Approximate values from a learned model:

ML-r²SCAN run on LiLa2AsS5 (space group Pnma) finished: electronic permittivity = 7.32
ML-r²SCAN run on Ga₈MgCa₃F₃₂ (space group P4/mcc) (remark: without LO-TO splitting) finished: top optical phonon = 668 cm-1
ML-r2SCAN+rVV10 with HSE06 band edges run on Ta (110) (Im3̄m)/GaAs (100) (F4̄3m) interface (remark: this method failed a lab check) finished: electron barrier = 0.96 eV
ML-r2SCAN+rVV10 run on Mn₄CrTi₃ (space group P4/mmm), (001) face finished: work function = 3.76 eV
ML-r²SCAN run on Pt₂VTa (space group P4/mmm) finished: shear modulus = 133 GPa
ML-r²SCAN run on Rh₆FeB₃ (space group Cm), neutral iron monovacancy, Fe-rich conditions finished: defect formation energy = 1.30 eV
ML-r²SCAN run on NiGe on InGaAs2(001) finished: interface energy = 1.09 J/m²
ML-r2SCAN+rVV10 run on glassy As₃₀Ge₁₃Se₂₉Te₂₈ (remark: a learned potential made the glass) finished: density = 4.82 g/cm³
ML-GGA-PBEsol run on ZrTiGeIrO₈ (space group P2/c) finished: shear modulus = 90 GPa
ML-r²SCAN run on Ca₂MgWO₆ (calcium magnesium tungstate) (space group P2₁/c), at T = 300 K finished: isotopically pure lattice thermal conductivity = 5.2 W/(m K)
ML-r2SCAN+rVV10 run on CoGe₃O₈ (space group R3̄m) (remark: without LO-TO splitting) finished: top optical phonon = 744 cm-1
ML-HSE run on Hg6WO6F6 (space group R-3) finished: estimated band gap = 2.24 eV
ML-r²SCAN run on Au₄CaNa (space group F4̄3m) finished: shear modulus = 28.5 GPa
ML-r2SCAN, quasi-harmonic to first order run on MoC (molybdenum monocarbide) (space group I4₁md) finished: mean linear thermal expansion at 300 K by r2SCAN = 3.9 10⁻⁶/K
ML-r²SCAN run on Br in hcp Co at 700 K finished: free energy of segregation to grain boundaries = -1.10 eV
ML-r²SCAN run on ZrNiF₆ (space group R3̄) finished: shear modulus = 22.2 GPa